Estimates for ideal, clean interfaces

With ML-r2SCAN+rVV10, we obtain for CaUO4(01-12) grown on SrP(10-10) an interfacial work of separation of 1.67 J/m2.
Calculations on Fm-3m TiC(100) on P6/mmm NbAu2(10-10) with ML-r2SCAN+rVV10 yield an interfacial work of separation of 3.32 J/m2.
With ML-r2SCAN+rVV10, we obtain for Au(001)/MgTiO3(0001) (remark: this method failed a lab check: a work of adhesion's change between two substrates) an interfacial work of separation of 0.83 J/m2.
With ML-r2SCAN+rVV10, we obtain for Tl(0001)/Mg-ended KMgF3(001) (remark: this method failed a lab check: a work of adhesion's change between two substrates) an interfacial work of separation of 0.33 J/m2.